Neural-network predictions for possibly hypothetical materials (not simulated directly)

## Cu4Ga2Sb3 [R-3]
ML-DFT (r2SCAN) results
√⟨v_F²⟩: 7.7 ×10⁵ m/s

## HfCu2Ru5 [Immm]
ML-DFT (r2SCAN) results
bulk modulus of elasticity: 240 GPa